Estimates, from a fitted model

# ML-estimated Debye temperature [K]; ML-estimated Young modulus [GPa]; ML-estimated temperature of fusion [K]
Nb0.65Hf0.35 | 183, 75, 2128
Pd<sub>12</sub>Sb<sub>5</sub> | 212, 88, 1302
MnTaTiMo | 347, 197, 1937
Zr<sub>3</sub>AuI<sub>12</sub>Br<sub>3</sub> | 111, 17.5, 689
VGaB | 598, 285, 1761
La11In9Se4 | 214, 79, 1662
CaCoRh | 293, 111, 1393
Li6Si2Ga4Se13 | 251, 46.9, 1067
Sr<sub>2</sub>AuAl<sub>2</sub> | 230, 61, 1179
Ba2FeIrO6 | 356, 157, 1744
Zr5Sn3Au | 295, 163, 2053
HfV2Ga2Pd2 | 315, 178, 1532
LaSbO | 253, 78, 1768
Nb<sub>2</sub>TlC | 342, 212, 1988
NaBr<sub>0.9</sub>Cl<sub>0.1</sub> | 226, 28.9, 980
Hf<sub>1.6</sub>Ni<sub>2</sub>Sn<sub>1.4</sub> | 313, 191, 1716
Gd<sub>25</sub>Mn<sub>49</sub>F<sub>33</sub> | 315, 112, 1549
PAu<sub>2</sub> (Fd-3m, no. 227) | 165, 67, 981
Li<sub>0.83</sub>Fe<sub>1.17</sub>OHSe | 282, 56, 998
TbB<sub>2</sub>Ru | 482, 280, 2269
Hf0.39Ta0.61 | 176, 107, 2481
CaMgAsF | 402, 89, 1603
S4SnTe | 213, 42.9, 797
HoAl<sub>4</sub>Fe | 460, 174, 1488
Cu<sub>4</sub>TeWO<sub>5</sub> | 240, 57, 1089
NaNiP | 346, 82, 1173
Si<sub>0.3</sub>Ge<sub>2.7</sub>N<sub>4</sub> | 639, 271, 1708
AsCeCo4 | 324, 164, 1498
Li<sub>7</sub>Cs<sub>5</sub>S<sub>6</sub> | 250, 38.3, 1130
Sm2Re3Ge5 | 308, 186, 1786
Tl(NdSe)<sub>2</sub> | 188, 69, 1700
EuLaSeSO | 245, 87, 1783